Machine-learning estimates, not calculations

Calculations on the -5 state of Ag_In with a neighbouring V_In in In2O3 [Ia-3] (bixbyite) with estimated r2SCAN yield a kinetic barrier to long-range diffusion of 2 eV.
Calculations on Si atom at an interstitial site with charge 0 in LaAlO3 (rhombohedral) with ML-estimated HSE06 yield a diffusion barrier of 1.33 eV.
With estimated HSE06, we obtain for the Ca_Al substitutional defect as a nearest neighbour of Be on the Al sublattice in corundum (Al2O3) a binding energy associated with Be_Al(-1) + Ca_Al(-1) → Be_Al–Ca_Al(-2) of -0.29 eV.
With estimated HSE06, we obtain for the As_N-O_i complex in beta-Si3N4 a binding energy (positive if they attract) (Fermi level at the conduction band's bottom) of 0.42 eV.
Calculations on interstitial Pt atoms, q = 0 in BAs [F-43m] (zinc-blende) with ML-predicted r2SCAN yield a diffusion barrier of 1.18 eV.
Calculations on interstitial vanadium paired with interstitial Mn in ferroelectric orthorhombic hafnia with estimated HSE06 yield a binding energy (positive if they attract) (Mn_i(+3) + vanadium_i(+3) → Mn_i–vanadium_i(+6)) of -1.14 eV.
With estimated HSE06, we obtain for the B_Zn substitutional defect in the first coordination shell of Nb on the Zn sublattice in InGaZnO4 [P2/m] (an ordered alloy) (remark: shallow levels aren't counted) a depth of the +4/+3 level below the CBM of 0.98 eV.
Calculations on a pair made of a substitutional P impurity at the La site and vanadium in an interstitial position in hexagonal La$_{2}$O$_{3}$ with ML-estimated HSE06 yield an association energy (positive if bound) for P$_{La}^{+2}$ + vanadium$_{i}^{+4}$ -> (P$_{La}$–vanadium$_{i}$)$^{+6}$ of 0.12 eV.
With ML-r2SCAN, we obtain for Ar(i), q = 0 in ZrO2 [P42/nmc] (tetragonal) a migration enthalpy of 1.38 eV.
With ML-estimated HSE06, we obtain for Ga on Al's site next to Te on N's site in wurtzite AlN [P63mc] an energy lowering upon pairing, Ga_Al(0) + Te_N(+3) → Ga_Al–Te_N(+3) of 0.34 eV.
Calculations on As substituting for Si with Ru on the Si sublattice as its nearest neighbour in diamond cubic Si [Fd-3m] with ML-estimated HSE06 (remark: shallow levels aren't counted) yield a ε(+1/0) above the valence band maximum of 0.73 eV.
With ML-predicted HSE, we obtain for interstitial F next to interstitial vanadium (V, which isn't a vacancy) in diamond-cubic Ge [Fd-3m] a binding energy of the complex (energy released on pairing) for EF = Ev + Eg/2 of 0.85 eV.